Surrogate-model predictions

Compound & Space group & System & Method & Binding energy of the +3 complex [eV] \\
\hline
alpha-Al2O3 & R-3c & Li on the Al sublattice directly beside interstitial N & estimated HSE06 & 1.91 \\